Estimates, from a fitted model

For each compound: ML-estimated fundamental band gap [electronvolts]; ML-estimated Debye temperature [K]; ML-estimated linear thermal expansion coefficient [10⁻⁶/K]; ML-estimated temperature of fusion [K]
F-43m GaSb0.1As0.9 = 1.13 333 6.2 1321
LaSr3Sb3 = 0.57 213 14.7 1736
Rb3Tb3Yb4S12 = 2.36 240 13.1 1768
Na2Lu2Se4S3O19 = 4.91 292 17.9 937
CsGdCaS3 = 3.83 250 15.7 1810
NbFe0.6Ru0.4Sb = 0.52 343 8.0 1798
RbVS2O9 = 2.26 321 19.8 820
DyEuAgSe3 = 1.73 204 12.5 1488
BaTe0.45S0.175Se0.175O0.2 = 2.74 169 15.3 1781
K2Se8Pd = 1.50 163 28.0 717
Pnma K0.81Tl0.19PbI3 = 2.01 110 32.4 671
P-3c1 Co3.99Fe0.01Nb2O9 = 2.37 449 9.5 1724
Na2Cu2Te3 = 0.52 175 28.0 840
ScAgAs2S6 = 1.72 233 14.5 918
Ti0.9Mn0.1O2 = 2.86 688 7.4 1877
Cs2AgBi0.23Sb0.77Br6 = 2.14 139 25.9 804
BaAl1.9Sc0.1B2O7 = 6.03 422 4.7 1747
Ca2AsH6O4F5 = 5.95 357 22.3 662
GdHoZn2As2O2 = 1.68 295 12.5 1788
iron tetrafluoride (FeF4) = 2.88 291 25.2 517
CeCdBS4 = 2.66 275 9.8 1422
AgSmSnS4 = 1.62 236 10.4 1268
Sr0.96Ba0.04Ag2SnS4 = 1.62 197 14.9 1178
Gd2.61Sc1.39S6 = 1.83 306 12.3 1772